README: all listed values are machine-learned estimates of what the stated method would give and should not be cited as calculations or measurements. Some random noise has been added.

When Cu(001) deposited over 4.1 atoms of Cl per square nanometre on ζ-Fe2N-type Mo2C(111) (remark: this method has passed no lab check, and failed one on pairs that react) is treated with ML-r2SCAN+rVV10, the relaxed separation energy per unit area is 0.9 J/m².
Turning to the In(101)/rutile-type MgF2(110) boundary decorated with 5.1 S atoms per square nanometre (remark: not checked against measurements), the ML-r2SCAN relaxed adhesion energy (work per area to split the interface, minimized over which surface keeps the impurity) amounts to 0.3 J/m².
The predicted film-substrate work of separation (including relaxation, with the impurity remaining on the surface where it is more stable) for the Cd(0001)/zinc blende-type SiC(110) boundary decorated with H at 8.1 atoms per nm² (remark: this method failed its lab check), using ML-r2SCAN+rVV10, is 0.9 J/m².
The ML-r2SCAN+rVV10 interfacial work of separation for Li(110) in contact with Ta2C(0001) (anti-CdI2 structure) across an interface containing 7.4e14 atoms/cm² of C (remark: this method has passed no lab check, and failed one on pairs that react) is 3.09 J/m2.
In this work, the relaxed interfacial work of separation for the Fe(110)/rock salt-type HfC(001) boundary decorated with 12.0 atoms/nm² of N (remark: not checked against measurements) at the ML-r2SCAN level is 1.90 J/m2.
Within the ML-r2SCAN+rVV10 approximation, the relaxed separation energy per unit area for Na(110) deposited over 7.8 atoms/nm² of B on TaN(001) (rock salt structure) (remark: this method has passed no lab check, and failed one on pairs that react) takes the value 2.03 J/m².
For Ta(110) on TiAl-ended antiperovskite-type Ti3AlN(001) with B impurities at 7.4e14 cm⁻² trapped beneath the film (remark: not checked against measurements), the ML-r2SCAN relaxed separation work (lower of the values for leaving the impurity on the film or on the substrate) is about 4.5 J/m².
Q: What is the ML-r2SCAN+rVV10 work of separation (relaxed separated slabs minus the joined interface, per unit area, with the impurity on its preferred side) for a film of Zn(0001) on CrB-type TaB(111) with Si at an areal density of 8.6 nm^-2 at the interface (remark: this method has passed no lab check, and failed one on pairs that react)? A: about 1.0 J/m².
For the relaxed separation work (lower of the values for leaving the impurity on the film or on the substrate) for a layer of Cu3Au(111) on a substrate of TiO2(110) (rutile structure) with N at an areal density of 7.3 nm^-2 sandwiched between them (remark: not checked against measurements), the ML-r2SCAN value is 0.0 J/m².
At the ML-r2SCAN level, the relaxed separation energy per unit area for Ir(111) on Al-ended Ti3AlC2(0001) (312 MAX structure) with O impurities at 1.1e15 cm⁻² where the two meet (remark: not checked against measurements) is 3.3 J/m2.
